These calculated values have been blurred a little, so none is exact

Formula, System, Functional, Result
α-quartz SiO2, H_i defect in the first coordination shell of Sn occupying one Si site, approximate HSE06, binding energy (positive if they attract) (Sn_Si(0) + H_i(-1) → Sn_Si–H_i(-1)) 2.03 eV
zinc-blende GaP, Te on P's site next to Zn on Ga's site, approximate HSE06, binding energy (positive if they attract) (Te_P(+1) + Zn_Ga(-1) → Te_P–Zn_Ga(0)) 0.3 eV